Formula; Space group; Functional; Lead of parallel spins over the best other order [meV per magnetic atom]
Lu3GeV8O24; P1, triclinic; ML-HSE06 hybrid DFT; -1
Ca3OsO5; P-1; ML-r2SCAN meta-GGA; -7
La5ZnFe3Co5Rh6; R3; ML-r2SCAN meta-GGA; 8
Sc4Mn2CoSn; R-3m, rhombohedral; ML-r2SCAN meta-GGA; 8
Ca5Fe2Sn4As4P; R-3; ML-r2SCAN meta-GGA; -154
TaNi13Pt2Al4; P4/m; ML-r2SCAN meta-GGA; 5
NaMnPO4; Pnma; ML-r²SCAN+rVV10; -10
MgMnScN3; Cmme, orthorhombic; ML-r2SCAN meta-GGA; -87